Surrogate-model predictions

formula & system & functional & remark & result \\
\hline
monoclinic HfO2 & nearest-neighbor pair of a Li interstitial and interstitial H & surrogate HSE06 & shallow levels aren't counted & (0/-2) level measured from the valence band maximum 5.69 eV \\
zinc-blende GaP & W on Ga moving with a neighbouring V_Ga carrying total charge -2 & surrogate r2SCAN & - & migration enthalpy 2.34 eV \\